AlNiBS4 [Imma] by ML-DFT (r2SCAN) → energy of formation -0.69 eV per atom
Sr2GaSi3 [Fmmm] by ML-DFT (r2SCAN) → energy of formation -0.48 eV per atom
MgYO2 [Cm] by ML-DFT (PBEsol) → resistivity at 300 K 35.8 μΩ cm
Cs3KAg2F9 [P212121] by ML-DFT (r2SCAN) → hole mass 14.9 m_e